Surrogate-model predictions

* yttrium oxide fluoride [No. 166], migration of the As interstitial, rhombohedral, charge state +5: surrogate hybrid DFT (HSE06) migration barrier 2.38 eV